Estimated by a model fitted to DFT

{"compound": "I-42m V3S(100) on P4/mmm TaRu(101)", "method": "ML-r2SCAN+rVV10", "W_sep [J m-2]": 4.01}
{"compound": "SrMg2As2 (10-11) on CdBr2 (0001)", "method": "ML-r2SCAN+rVV10", "W_sep [J m-2]": 0.25}
{"compound": "Ti3Ge (110) on rhombohedral LaAlO3 (10-14)", "method": "ML-r2SCAN+rVV10", "remark": "this method failed a lab check: work of separation", "W_sep [J m-2]": 1.73}
{"compound": "InN (10-10) on MgSiAs2 (001)", "method": "ML-r2SCAN+rVV10", "W_sep [J m-2]": 1.73}
{"compound": "LaMg (110) on CaO (100)", "method": "ML-r2SCAN+rVV10", "remark": "this method failed a lab check: work of separation", "W_sep [J m-2]": 0.82}
{"compound": "Ti5Al2C3 (0001) on ScPt3 (111)", "method": "ML-r2SCAN+rVV10", "W_sep [J m-2]": 4.8}
{"compound": "ZrAl3 (001) on Pb2ZrTiO6 (110) [perovskite (100)]", "method": "ML-r2SCAN+rVV10", "remark": "this method failed a lab check: work of separation", "W_sep [J m-2]": 2.02}
{"compound": "LaMg (110) on In (101)", "method": "ML-r2SCAN+rVV10", "W_sep [J m-2]": 1.78}
{"compound": "R-3m Ca2PI(0001) on P-3m1 Ge2As2Te5(0001)", "method": "ML-r2SCAN+rVV10", "W_sep [J m-2]": 0.17}
{"compound": "Pb (110) on tetragonal MoO2 (001)", "method": "ML-r2SCAN+rVV10", "W_sep [J m-2]": 0.95}
{"compound": "Tc (10-10) on CrB (111)", "method": "ML-r2SCAN+rVV10", "W_sep [J m-2]": 4.68}
{"compound": "R32 Ni3S2(10-11) on F-43m TiPtGe(110)", "method": "ML-r2SCAN+rVV10", "remark": "this method failed a lab check: work of separation", "W_sep [J m-2]": 2.16}